Machine-learning estimates, not calculations

formula, method, work of separation [J/m²]
cementite-type Cr3C(001)/tetragonal TiAl3(112) junction, estimated r2SCAN+rVV10, 4.47
rock-salt KF(100)/rosiaite-type PbSb2O6(10-12) junction, estimated r2SCAN+rVV10, 0.58